Crystal, Space group, System, Functional, Remark, Result
AgBi₃Pd₁₂, P4/mmm, -, ML-DFT (r2SCAN), -, reflectance (550 nm) 65.8 %
As₂Be₂GaV₃, Amm2, -, ML-DFT (r2SCAN), -, reflectance (633 nm) 49.5 %
R32 Ni3Se2(10-11) on Cm ScAl3N4(010) [wurtzite (11-20)], -, -, ML-r2SCAN+rVV10, -, shortest distance across 1.90 Å
NiSmZn, P-62m, -, ML-DFT (r2SCAN), -, highest plasma frequency 4.49 eV
F₇PPb, P-1, -, ML-r2SCAN+rVV10, -, minimum lattice thermal conductivity 0.759 W/(m K)
germanium tetraiodide, Fdd2, iodine self-interstitial, ML-hybrid DFT (HSE06), further charges may be stable, transition level below conduction band (0/-1) 1.25 eV
Fe4CSb3, Pm-3m, -, ML-DFT (r2SCAN), -, Debye temperature of the mean phonon frequency 374 K
film of hexagonal AcCl₃(10-11) on monoclinic Ga₂O₃(100), -, -, ML-r2SCAN+rVV10 with HSE06 band edges, -, conduction offset (film less substrate) 1.98 eV